Machine-learning estimates, not calculations

- Imm2 Cu₂GeTe₃ (101) on top of I4₁/amd CaCrO₄ (100): ML-predicted r2SCAN+rVV10 (remark: this method failed a lab check: work of separation) work of separation 0.6 J/m²
- I4/mmm Pt₂Si (101) on top of I4/mmm Sr₄P₂O (001): ML-predicted r2SCAN+rVV10 (remark: this method failed a lab check: work of separation) work of separation 1.6 J/m²